Surrogate-model predictions

formula	space group	system	theory	remark	result
cubic yttria	Ia-3	pair made of a sulfur-on-oxygen substitution and a chlorine-on-oxygen substitution	ML-HSE06	shallow levels aren't counted	(5+/3+) thermodynamic transition level above the valence band edge 0.74 eV
cubic scandia	-	pair made of a molybdenum-on-scandium substitution and a molybdenum-on-scandium substitution	ML-HSE06	shallow levels aren't counted	(2+/+) thermodynamic transition level above the valence band edge 3.89 eV
α-aluminum oxide	R-3c	pair made of an oxygen self-interstitial and a chromium interstitial defect	ML-HSE06	shallow levels aren't counted	(+/0) thermodynamic transition level above the valence band edge 3.51 eV
wurtzite gallium nitride	P6_3mc	pair made of a chlorine interstitial defect and a boron-on-gallium substitution	ML-predicted HSE06	shallow levels aren't counted	(+/0) thermodynamic transition level above the valence band edge 2.34 eV
hafnon (hafnium silicate)	-	pair made of a nickel interstitial defect and antisite silicon on the oxygen sublattice	ML-HSE06	shallow levels aren't counted	(4+/2+) thermodynamic transition level above the valence band edge 2.31 eV
3C-SiC	F-43m	Al on C's site next to N on C's site	estimated HSE06	shallow levels aren't counted	(+/0) thermodynamic transition level above the valence band edge 0.93 eV
diamond cubic Si	Fd-3m	interstitial C next to interstitial Co	ML-HSE06	shallow levels aren't counted	(+/0) thermodynamic transition level above the valence band edge 0.53 eV
2H-aluminum nitride	-	pair made of a zinc-on-aluminum substitution and a carbon-on-nitrogen substitution	estimated HSE06	shallow levels aren't counted	(0/-) thermodynamic transition level above the valence band edge 1.46 eV
rhombohedral LaAlO3	R-3c	Cu on Al's site next to S on O's site	ML-predicted HSE06	shallow levels aren't counted	(5+/4+) thermodynamic transition level above the valence band edge 0.64 eV
ZB gallium arsenide	-	pair made of a vanadium interstitial defect and a vacant arsenic site	ML-HSE06	shallow levels aren't counted	(+/0) thermodynamic transition level above the valence band edge 0.6 eV
rutile germania	P4_2/mnm	pair made of a zirconium-on-germanium substitution and a selenium-on-oxygen substitution	ML-estimated HSE06	shallow levels aren't counted	(+/0) thermodynamic transition level above the valence band edge 1.12 eV
C	Fd-3m	Ga on C's site next to Ge on C's site	surrogate HSE06	shallow levels aren't counted	(0/-) thermodynamic transition level above the valence band edge 2.81 eV